triclinic CHO (011) surface (P-1), from the bulk band edges by ML-r²SCAN+rVV10 → ionization potential 6.70 eV
NiW deposited on ZrO2, with 4.5 interfacial O atoms per nm² by ML-r2SCAN (remark: a learned potential made the glass; this method failed a lab check) → metal gate effective work function 4.44 eV
amorphous As90Y10 oxynitride with 12% N by an ML model of a learned potential → density 3.95 g/cm³
cubic AlN (110) surface (F-43m) by ML-RPBE → energy of adsorption of OH (GGA-RPBE) 0.15 eV